crystal & space group & case & functional & remark & result \\
\hline
amorphous Hf0.73Ti0.16Sr0.11O1.89 & - & - & ML-DFT-r2SCAN & a learned potential made the glass & DC dielectric constant 19.2 \\
C7H3BaWO4 & C2/c & - & ML-r²SCAN+rVV10 & - & electron band mass 5.6 mₑ \\
Mn3GaN (manganese gallium nitride) & R-3m & (10-11) face & ML-DFT-PBEsol & - & WF 4.55 eV \\
(01-15)-oriented ordered Hf0.5Zr0.5SnO3 surface & R3 & - & ML-r²SCAN+rVV10 & - & ionization potential 5.34 eV \\
amorphous As17Ge22Sb8Te53 & - & - & ML-DFT-r2SCAN & a learned potential made the glass & DC dielectric constant 27.0 \\
F-43m CdS(100) on P63/mmc Hf(0001) & - & - & ML-r²SCAN+rVV10 & this method failed a lab check & work of separation 3.26 J/m^2 \\
(017)-oriented YZrNi2 surface & P21/m & - & ML-RPBE & - & DFT (RPBE) adsorption energy for N* -1.47 eV \\
amorphous Zr40Si33Y27 oxynitride with 49% N & - & - & ML-r²SCAN+rVV10 & a learned potential made the glass & modulus of elasticity in tension 134 GPa \\
Pd3RhTe8 & I-42m & (102) surface & an ML model of the study of adsorption in HSE06 (starting from r²SCAN's structures) & - & CO adsorption energy (HSE06) -0.78 eV \\
amorphous As50Te31Se19 & - & - & ML-r²SCAN with HSE06's shift & a learned potential made the glass; this method failed a lab check & predicted E_Tauc 0.89 eV \\
Y3Pd & Pnma & (121) surface & an ML model of the study of adsorption in HSE06+D4 (starting from r²SCAN+rVV10's structures) & - & adsorption energy of sulfur from HSE06 with the D4 dispersion correction -3.88 eV \\
V6Ru5Zn & Cmmm & - & ML-DFT-r2SCAN & - & plasma frequency 3.25 eV \\
GaAs0.75P0.25/Al0.875Ga0.125As on In0.5625Al0.4375As(110) & - & - & ML-HSE06 with spin–orbit coupling & this method failed a lab check & ΔE_v (first layer relative to the second layer) 0.43 eV \\
(201)-oriented Pt8Ge2P surface & C2/m & - & ML-RPBE & - & DFT (RPBE) adsorption energy for H* -0.30 eV \\
CuAlSn2O6 & P1 & - & ML-r²SCAN+rVV10 & - & shear elastic modulus 63 GPa \\
(10-10)-oriented ordered Zr3NbTe4.5S1.5 surface & P3 & - & ML-DFT-PBEsol & - & WF 4.41 eV \\
Fm-3m Pb(111) on P63/mmc Ru(10-11), fit 2 & - & - & ML-r²SCAN+rVV10 & this method failed a lab check & work of separation 2.75 J/m^2 \\
(031)-oriented Cd2ZrO4 surface & Pbam & - & ML-r²SCAN+rVV10 & - & surface energy σ 1.33 J/m^2 \\
Pd2Te3 & P-3m1 & - & ML-r²SCAN+rVV10 & without LO-TO splitting & highest-frequency Γ mode without LO–TO splitting 172 cm⁻¹ \\
anosovite-type Ta3N5(110)/orthorhombic GdAlO3(110) heterostructure & - & - & ML-r²SCAN+rVV10 with HSE06 band edges & 4f levels left out & ΔE_v (film relative to the substrate) 2.21 eV \\
LaY6Cr7O21 & Pm & - & ML-PBEsol+U & - & clamped-ion dielectric permittivity ε(∞) 5.67 \\
Pd2Be3Ge & P4/mmm & - & ML-DFT-PBEsol & - & bulk modulus 152 GPa \\
NiGa2GeS6 & C2/c & - & ML-r²SCAN+U and HSE06 & - & clamped-ion dielectric permittivity ε(∞) 7.02 \\
Mg3As2O7 & I4/mmm & neutral point defect V_{O}, oxygen-rich environment & ML-DFT-r2SCAN & - & ΔE_f 2.48 eV \\
Y11GaAgS8 & R-3m & - & ML-DFT-r2SCAN & - & bulk modulus 85 GPa \\
Nd2Ti2O7 (neodymium dititanate) & C2/m & (110) face, from the bulk band edges & ML-DFT-r2SCAN & 4f levels left out & ionization potential 6.74 eV \\
amorphous ZrO2 covered by crystalline Ti, interfacial oxygen 2 nm⁻² & - & - & ML-DFT-r2SCAN & a learned potential made the glass & W_sep (unrelaxed) 4.97 J/m^2 \\
Ni2Ga3 on top of α-Ga2O3(0001) & - & - & ML-DFT-r2SCAN & - & specific interface energy γ_i 1.47 J/m^2 \\
ZnAlOP & Pca21 & absolute temperature 300 K & ML-DFT-r2SCAN & - & lattice thermal conductivity without isotope scattering 11.2 W m-1 K-1 \\
Ca3W2O7 & Cmc21 & - & ML-DFT-r2SCAN & - & predicted energy gap 0.27 eV \\
film of TiAl(101) on WC-terminated W2C(110) & - & - & ML-r²SCAN+rVV10 & this method failed a lab check & work of separation 4.43 J/m^2 \\
amorphous Zn0.49Ta0.31Sn0.2O1.665 & - & - & ML-r²SCAN+rVV10 & a learned potential made the glass & energy of formation -2.22 eV atom⁻¹ \\